ML-DFT-r2SCAN gives a neutral Er vacancy in Er2Mg4Pd9Pt9 (Amm2) (Er-rich) an energy of formation of 5.6 eV.

ML-DFT-r2SCAN gives the (001) surface of LaSBr (Pbca) an E_vac − E_VBM of 6.8 eV.